Machine-learning estimates, not calculations

{"compound": "monoclinic ZrO2", "system": "substitutional P on the Zr sublattice paired with a Sr atom occupying a Zr site", "method": "ML-HSE06", "pair binding energy at total charge -3 [eV]": 0.24}
{"compound": "SiC", "space_group": "P63mc", "system": "Y(C) diffusing via V(C) in the -1 charge state, 4H", "method": "ML-HSE06", "migration barrier [eV]": 4.86}
{"compound": "TaC", "space_group": "Fm-3m", "system": "substitutional Cr on the C sublattice diffusing with a C vacancy, rock-salt", "method": "ML-estimated r2SCAN", "energy barrier for diffusion (excluding formation) [eV]": 4.33}
{"compound": "ZrSiO4", "space_group": "I41/amd", "system": "C in place of one O atom paired with Cl in place of one O atom", "method": "ML-predicted HSE06", "fixed-charge binding energy for C_O(+5) + Cl_O(+1) → C_O–Cl_O(+6) [eV]": -1.16}
{"compound": "wurtzite GaN", "space_group": "P63mc", "system": "first-neighbour pair formed by B substituting for Ga and one Na atom in place of a host Ga atom", "method": "ML-HSE06", "binding energy of the complex formed via B_Ga(0) + Na_Ga(-2) → B_Ga–Na_Ga(-2) [eV]": 0.4}
{"compound": "α-quartz SiO2", "space_group": "P3221", "system": "N at an interstitial site in the first coordination shell of one Ga atom in place of a host Si atom", "method": "ML-estimated HSE06", "complex binding energy for total charge -2 [eV]": -1.19}
{"compound": "zinc-blende BAs", "system": "nearest-neighbour configuration of the N_As substitutional defect and the C interstitial", "method": "ML-HSE06", "remark": "shallow levels aren't counted", "location of ε(0/-1) above the valence band edge [eV]": 1.38}
{"compound": "rutile GeO2", "space_group": "P42/mnm", "system": "Li atom occupying a Ge site next to substitutional Si on the Ge sublattice", "method": "ML-HSE06", "charge-neutral pair binding energy [eV]": 0.44}
{"compound": "diamond cubic Si", "space_group": "Fd-3m", "system": "Ge occupying one Si site paired with the Mn interstitial at nearest-neighbour distance", "method": "ML-HSE06", "remark": "shallow levels aren't counted", "transition level above valence band (+1/0) [eV]": 1}
{"compound": "zircon-type HfSiO4", "system": "La on the Si site paired with a Re_Si substitution", "method": "ML-estimated HSE06", "remark": "shallow levels aren't counted", "thermodynamic charge transition level (+1/0) from the valence band [eV]": 3.13}
{"compound": "β-Ga2O3", "system": "mobile interstitial N with charge +5", "method": "ML-estimated HSE06", "migration barrier [eV]": 1.82}
{"compound": "α-Al2O3", "space_group": "R-3c", "system": "In on the Al site paired with Ti on the Al site", "method": "estimated HSE06", "remark": "shallow levels aren't counted", "transition level below conduction band (+1/0) [eV]": 4.04}
{"compound": "periclase (MgO)", "system": "Hf on the Mg sublattice and Al at a site normally held by Mg on neighbouring sites", "method": "surrogate HSE06", "binding energy for E_F pinned at mid-gap [eV]": -0.7}
{"compound": "sinoite (Si2N2O)", "system": "zirconium on the silicon site paired with an extra, interstitial sodium atom", "method": "ML-estimated HSE06", "binding energy (positive if they attract) (Zr_Si(-1) + Na_i(+1) → Zr_Si–Na_i(0)) [eV]": 1.3}
{"compound": "monoclinic HfO2", "system": "complex of Ti on the Hf site and a Be_i interstitial", "method": "ML-HSE06", "energy lowering upon pairing, Ti_Hf(-1) + Be_i(+1) → Ti_Hf–Be_i(0) [eV]": 1.4}
{"compound": "Hf0.5Zr0.5O2 in hafnia's polar orthorhombic form, with Hf and Zr in alternate (001) planes", "system": "Si at a site normally held by Zr with La substituting for Zr as its nearest neighbour", "method": "ML-estimated HSE06", "complex binding energy for total charge 0 [eV]": 0.66}
{"compound": "zinc-blende ZnSe", "system": "Ge substituting for Zn paired with substitutional Zn on the Se sublattice", "method": "surrogate HSE06", "binding energy (Fermi level at the conduction band's bottom) [eV]": 1.58}
{"compound": "β-Si3N4", "system": "I occupying one N site and the Sr-on-Si substitution side by side", "method": "surrogate HSE06", "binding energy of the complex formed via I_N(+2) + Sr_Si(-2) → I_N–Sr_Si(0) [eV]": 3.3}
{"compound": "wurtzite ZnO", "system": "Ag in interstitial configuration [+2]", "method": "ML-HSE06", "hopping barrier for long-range diffusion [eV]": 0.59}
{"compound": "InP", "space_group": "F-43m", "system": "+3 state of the Cl_P–V_P complex, zinc-blende", "method": "ML-estimated r2SCAN", "diffusion barrier [eV]": 2.22}
{"compound": "bixbyite In2O3", "space_group": "Ia-3", "system": "one Re atom in place of a host In atom next to a single Mo atom replacing In", "method": "ML-estimated HSE06", "complex binding energy, Mo_In(+2) + Re_In(+2) → Mo_In–Re_In(+4) [eV]": -1.2}
{"compound": "zinc-blende GaAs", "system": "Ga on As's site next to Mg on Ga's site", "method": "ML-estimated HSE06", "remark": "shallow levels aren't counted", "CBM-referenced depth of ε(+1/0) [eV]": 1.22}
{"compound": "BN", "system": "interstitial Co in charge state +1, zinc-blende", "method": "ML-predicted r2SCAN", "migration energy [eV]": 0.93}
{"compound": "zinc-blende SiGe", "system": "Sb-on-Si substitution directly beside S at a site normally held by Ge, an ordered alloy", "method": "ML-predicted HSE06", "remark": "shallow levels aren't counted", "position of the +1/0 level above the VBM [eV]": 1.04}